Estimates for ideal, clean interfaces

crystal & theory & remark & work of separation [J m⁻²] \\
\hline
Heusler Co₂MnSn(110)/tetragonal LaOBr(001) junction & estimated r²SCAN+rVV10 & this method failed a lab check: work of separation & 0.3 \\
rock salt-structured LiCl(110) with a Pt₃Sn(111) overlayer & estimated r²SCAN+rVV10 & this method failed a lab check: a work of adhesion's change between two substrates & 0.5 \\
cubic ZrRh₃(100)/fcc Th(100) junction & estimated r²SCAN+rVV10 & - & 4.6 \\
tetragonal MoSi₂(001)/tetragonal BiOCl(001) junction & estimated r²SCAN+rVV10 & this method failed a lab check: work of separation & 0.4 \\
hexagonal Ta₅N₆(101̄0)/cubic SrTe(100) junction & estimated r²SCAN+rVV10 & this method failed a lab check: work of separation & 1.5 \\
Pm-3m YAg(100) on Pnma SrNbO3(010) & estimated r²SCAN+rVV10 & - & 2.2 \\
cubic SrHg(100)/fcc Au(111) junction & estimated r²SCAN+rVV10 & - & 2.3 \\
cubic LuRh₂(110)/rhombohedral BiAlO₃(112̄0) junction & estimated r²SCAN+rVV10 & this method failed a lab check: work of separation & 3.4 \\